Estimates from a network trained on simulations (not calculations):

ML-r²SCAN predicts that orthorhombic Be1 K2 S2 (Ibam) has a r2SCAN-calculated ε_inf of 3.45.

ML-r²SCAN predicts that rhombohedral C4 Ca1 Fe3 O12 (R32) has a r2SCAN-calculated ε_inf of 3.33.

ML-PBEsol+U predicts that Ba3MgIrO6 (R-3c) has an ε_inf of 5.82.

ML-r²SCAN gives hexagonal Hf1 Na2 O9 Si3 (P63/m) an ε_inf of 2.64.

ML-r2SCAN+U and HSE06 predicts that tetragonal Ag6 Ge2 Mn3 S12 Si1 (I-4) has an ε_inf of 5.83.

ML-HSE gives hexagonal C1 Hf2 O2 (P63/mmc) an ε_inf of 7.53.

ML-HSE predicts that SiS2F12 (P1) has an ε_inf of 1.94.

ML-HSE predicts that rhombohedral F24 Fe3 Ta4 Zn1 (R-3m) has an ε_inf of 2.30.

ML-r²SCAN predicts that monoclinic Fr2 S2 Se1 V1 (C2/m) has a r2SCAN-calculated ε_inf of 4.18.

ML-r2SCAN and r2SCAN+rVV10 predicts that Pb2In3PaSe6 (C2/m) has an ε_inf of 11.1.

ML-r²SCAN gives Cs2HgSnTe4 (C2/c) a r2SCAN-calculated ε_inf of 6.66.

ML-r²SCAN gives hexagonal B6 Br1 Cs3 H12 S4 (P63mc) an ε_inf of 2.88.